# Values estimated by a neural network (not simulated directly)

monolayer ZrSe₃ supported on PdTe₂ by ML-r2SCAN+rVV10 with HSE06 band edges (remark: this method failed a lab check) → electron barrier 0.4 eV
monolayer MoSe₂ supported on VSe₂ by ML-r2SCAN+rVV10 with HSE06 band edges (remark: this method failed a lab check) → electron barrier 1.3 eV
monolayer Bi2Te3 on Zn(0001) by ML-r2SCAN+rVV10 with HSE06 band edges (remark: this method failed a lab check) → electron barrier -0.7 eV
monolayer GeS supported on CoSi₂(110) by ML-r2SCAN+rVV10 with HSE06 band edges (remark: this method failed a lab check) → electron barrier 1.2 eV